Surrogate-model predictions

Task: estimate the surrogate HSE06 result for the B_In-Ga_In complex in c-In2O3.
Answer: binding energy, neutral complex from neutral partners 0.03 eV

Q: What does ML-HSE06 give for S on O's site next to Zr on Zn's site in wurtzite ZnO [P63mc]?
A: The binding energy (positive if they attract) (between neutral defects) is -0.23 eV.